Estimates, from a fitted model

Table. ML-estimated bulk modulus K [GPa].
Nd0.7Ca0.3MnO3: 161
Sr5As3: 40.5
cubic BC (#221): 242
Ca0.91Y0.12F2.09: 85
FeBa2H6: 42.4
Co5Ge3: 183
cubic ZrSb2O7 (#205): 117
NbBi: 92
N6Se: 9.5
AlFSn: 52
RhFeCrAl: 186
CrSeBr: 19.3
SiO: 39.4
TcCo2O4: 161
Ce4SeO2: 74
Be0.8Mg0.2Te: 58
FeHoSb3: 80
H2O25Ru12: 239
Sr2NiTe2Cu2Se2: 46.3
trigonal Bi2Zn2Yb (#164): 45.7
ScB0.95N0.05O3: 166
LiBrO3: 30.4
Tb2Ta3Ge4: 134
ZnPd3S4: 106
In2CdCr2Nd2O10: 175
Mo3Pd2C: 289
Zr6O5: 190
SrTiAl2F12: 52
GdZn0.08Co0.92O2.968: 182
Fe1.36Mg0.64SiO4 (Fd-3m): 186
Zn0.768Ni1.152Ti1.04O4: 171
PdCa6O8: 118